Surrogate-model predictions

ML-r2SCAN+rVV10 run on LaPb3(100) deposited on AgYTe2(001) (remark: this method failed a lab check: work of separation) finished: interfacial work of separation = 0.9 J m-2
ML-r2SCAN+rVV10 run on P63/mmc Ti2InN(0001) on Fm-3m HgPo(100) finished: interfacial work of separation = 3.3 J m-2
ML-r2SCAN+rVV10 run on PdHg(110) deposited on hexagonal molybdenum disulfide (0001) (remark: this method failed a lab check: work of separation) finished: interfacial work of separation = 0.5 J m-2
ML-r2SCAN+rVV10 run on zirconium carbide (100) deposited on rubidium calcium fluoride (100) (remark: this method failed a lab check: work of separation) finished: interfacial work of separation = 0.7 J m-2